A fitted model's guesses for materials that may not exist:

Calculations on Cs7AsS2 (Ibam) with ML-HSE06+D3 yield an E_form of -0.84 eV atom⁻¹. With ML-r2SCAN, we obtain for AlIn2Pt4Zn (Cmc2_1) an E_form of -0.68 eV atom⁻¹. Calculations on Ce2In2La (Fmmm) with ML-r2SCAN yield an E_form of -0.46 eV atom⁻¹. Calculations on Mn2OS (P3_121) with ML-r²SCAN+rVV10 yield an E_form of -1.41 eV atom⁻¹.